Machine-learning estimates, not calculations

Calculations on P on S's site next to interstitial Na in 2H-MoS2 in P63/mmc with estimated HSE yield an E_b (positive = bound) for P_S′ + Naᵢ• -> (P_S–Naᵢ)× of 0.55 eV.
Calculations on a Nᵢ-Coᵢ pair in hafnia (HfO₂) in Pca2₁, #29 with ML-estimated HSE yield an E_b (positive = bound) for neutral defects of 2.41 eV.
With surrogate HSE, we obtain for a Si_Cd-I_Te pair in zinc-blende cadmium telluride in F4̄3m, #216 an E_b (positive = bound) for p-type limit, E_F = E_v of -0.77 eV.
With estimated HSE, we obtain for Hf on Ca's site next to Ta on Ca's site in CaF2 in Fm-3m an E_b (positive = bound) for Hf_Ca• + Ta_Ca× -> (Hf_Ca–Ta_Ca)• of 0.91 eV.
Calculations on the ruthenium–vacancy pair moving on the carbon sublattice in diamond-cubic carbon (q = -2) with ML-r²SCAN yield a migration barrier of 7.55 eV.
With estimated HSE, we obtain for a Zn_Al-Sn_Al pair in sapphire (aluminum oxide) an E_b (positive = bound) for Sn_Al• + Zn_Al′ -> (Sn_Al–Zn_Al)× of 0.63 eV.
With ML-predicted HSE, we obtain for C on Ti's site next to O on Ti's site in anatase TiO2 in I41/amd (remark: shallow levels aren't counted) a (2-/3-) level relative to the valence band maximum of 3.6 eV.
With estimated r²SCAN, we obtain for the barium–vacancy pair moving on the rhodium sublattice in fcc rhodium metal a migration barrier of 2.24 eV.